Estimates, from a fitted model

For each compound: ML-estimated thermal conductivity κ [W/(m K)]; ML-estimated volume per atom [Å³]; ML-estimated Debye temperature [K]
Br<sub>10</sub>ORb<sub>4</sub>W<sub>2</sub> [I4/mmm] | 0.60 32 128
S<sub>3</sub>SnSr | 1.0 23 286
SmNb<sub>0.96</sub>Ta<sub>0.04</sub>O<sub>4</sub> | 2.6 12.9 420
Nd3Pr5O12 | 2.2 15.7 360
O<sub>7</sub>Y<sub>2</sub>Zr<sub>2</sub> | 2.2 13.1 582
FeSZr | 8 15.0 437
Cl<sub>2</sub>HgSSb | 0.51 26 153
RbAg6Bi3Se8 | 0.21 26 149